Q: What does ML-r2SCAN+rVV10 give for Na and Er on each other's sites in NaErS2 in R-3m (charge: 0)?
A: The antisite pair formation energy (nearby sites) is 1.06 eV.

Task: estimate the ML-r2SCAN meta-GGA result for O and Se on each other's sites in MgSeO3 in Pnma (charge: 0).
Answer: antisite pair formation energy (nearby sites) 6.67 eV

Q: What does ML-r2SCAN meta-GGA give for a pair of Ir_Ni and Ni_Ir antisite defects in IrNi in P6_3/mmc, #194 (charge: 0)?
A: The antisite pair formation energy (nearby sites) is 0.30 eV.

Q: What does ML-r2SCAN meta-GGA give for Sc and V on each other's sites in Sc3V2Si3 in P63/mcm (charge: 0)?
A: The antisite pair formation energy (nearby sites) is 1.58 eV.

Task: estimate the ML-r2SCAN meta-GGA result for a pair of Hf_Sb and Sb_Hf antisite defects in HfSb in P4/mmm, #123 (charge: 0).
Answer: antisite pair formation energy (nearby sites) 2.77 eV

Q: What does ML-r2SCAN meta-GGA give for a pair of Pd_Au and Au_Pd antisite defects in AlAu2Pd4 in P1, #1 (charge: 0)?
A: The antisite pair formation energy (nearby sites) is 0.21 eV.

Q: What does ML-r2SCAN meta-GGA give for a pair of Ba_La and La_Ba antisite defects in AmBaInLa3 in P2_1/c, #14 (charge: 0)?
A: The antisite pair formation energy (nearby sites) is 0.04 eV.

Task: estimate the ML-r2SCAN meta-GGA result for Sn and Y on each other's sites in Y5Sn2Te5 in I4/mmm (charge: 0).
Answer: antisite pair formation energy (nearby sites) 3.10 eV

Q: What does ML-r2SCAN meta-GGA give for a pair of Te_Nb and Nb_Te antisite defects in Nb3Te4V2 in C2/m, #12 (charge: 0)?
A: The antisite pair formation energy (nearby sites) is 3.88 eV.

Q: What does ML-r2SCAN meta-GGA give for a pair of Mo_Zr and Zr_Mo antisite defects in Mo3Zr13 in P1, #1 (charge: 0)?
A: The antisite pair formation energy (nearby sites) is 0.17 eV.

Q: What does ML-r2SCAN+rVV10 give for a pair of Mg_Cd and Cd_Mg antisite defects in ordered Mg0.5Cd0.5S in Pmn2_1, #31 (charge: 0)?
A: The antisite pair formation energy (nearby sites) is -0.03 eV.

Task: estimate the ML-r2SCAN+U result for a pair of H_O and O_H antisite defects in As3Fe2H3O9 in C2/c, #15 (charge: 0).
Answer: antisite pair formation energy (nearby sites) 2.07 eV

Task: estimate the ML-r2SCAN meta-GGA result for Ca and Sc on each other's sites in CaScGe in I4/mmm (charge: 0).
Answer: antisite pair formation energy (nearby sites) 0.97 eV

Task: estimate the ML-r2SCAN meta-GGA result for a pair of C_N and N_C antisite defects in C5H8N2O3 in P2_1, #4 (charge: 0).
Answer: antisite pair formation energy (nearby sites) 1.31 eV

Task: estimate the ML-r2SCAN meta-GGA result for a pair of Y_Ru and Ru_Y antisite defects in Ge4Ru2Y3 in C2/m, #12 (charge: 0).
Answer: antisite pair formation energy (nearby sites) 3.00 eV

Q: What does ML-r2SCAN meta-GGA give for a pair of Sb_Pd and Pd_Sb antisite defects in palladium monoantimonide (PdSb) in P6_3/mmc, #194 (charge: 0)?
A: The antisite pair formation energy (nearby sites) is 2.65 eV.

Task: estimate the ML-r2SCAN meta-GGA result for a pair of Rb_Se and Se_Rb antisite defects in Rb2S2Se in Cmc2_1, #36 (charge: 0).
Answer: antisite pair formation energy (nearby sites) 2.25 eV

Task: estimate the ML-r2SCAN meta-GGA result for a pair of Co_La and La_Co antisite defects in AsCoLa in Pnma, #62 (charge: 0).
Answer: antisite pair formation energy (nearby sites) 3.74 eV

Q: What does ML-r2SCAN+rVV10 give for a pair of Sc_Nb and Nb_Sc antisite defects in NbS4Sc in C2/m, #12 (charge: 0)?
A: The antisite pair formation energy (nearby sites) is 0.06 eV.

Task: estimate the ML-r2SCAN meta-GGA result for a pair of Mg_Zn and Zn_Mg antisite defects in Mg2O2S2Sr2Zn in I4/mmm, #139 (charge: 0).
Answer: antisite pair formation energy (nearby sites) 0.90 eV

Q: What does ML-r2SCAN meta-GGA give for a pair of Ga_Ge and Ge_Ga antisite defects in GaGeSi3Y2 in P-3m1, #164 (charge: 0)?
A: The antisite pair formation energy (nearby sites) is 0.17 eV.

Q: What does ML-r2SCAN meta-GGA give for a pair of Tl_Mg and Mg_Tl antisite defects in MgRhTl4 in Cmcm, #63 (charge: 0)?
A: The antisite pair formation energy (nearby sites) is 0.47 eV.

Q: What does ML-r2SCAN meta-GGA give for a pair of Ge_Co and Co_Ge antisite defects in cobalt monogermanide (CoGe) in P2_13, #198 (charge: 0)?
A: The antisite pair formation energy (nearby sites) is 2.73 eV.

Task: estimate the ML-r2SCAN+U result for a pair of Ni_P and P_Ni antisite defects in dinickel diphosphate (Ni2P2O7) in Fdd2, #43 (charge: 0).
Answer: antisite pair formation energy (nearby sites) 3.98 eV